A fitted model's guesses

Li3K2F6 (space group R-3c, no. 167) / ML-DFT (r2SCAN) / density of states at the Fermi energy including spin-orbit interaction 0.63 per eV per atom
In3PtBa2 (space group Fmmm, no. 69) / ML-DFT (r2SCAN) / density of states at the Fermi energy including spin-orbit interaction 0.62 per eV per atom
Pd4Pt2Ga (space group C2/m) / ML-DFT (r2SCAN) / density of states at the Fermi energy including spin-orbit interaction 0.9 per eV per atom
LaSiSnN (space group P63mc) / ML-DFT (r2SCAN) / density of states at the Fermi energy including spin-orbit interaction 0.20 per eV per atom
AgCo2Sc3 (space group P4/mmm, no. 123) / ML-DFT (r2SCAN) / density of states at the Fermi energy including spin-orbit interaction 0.44 per eV per atom
ZnRh2Ag4 (space group I-42d, no. 122) / ML-DFT (r2SCAN) / density of states at the Fermi energy including spin-orbit interaction 0.45 per eV per atom
Cu6Pt (space group R-3m, no. 166) / ML-DFT (r2SCAN) / density of states at the Fermi energy including spin-orbit interaction 0.30 per eV per atom
Ba2Sr3Ca3Ga3At6Pt3 (space group Pmmn, no. 59) / ML-r²SCAN+rVV10 / density of states at the Fermi energy including spin-orbit interaction 0.19 per eV per atom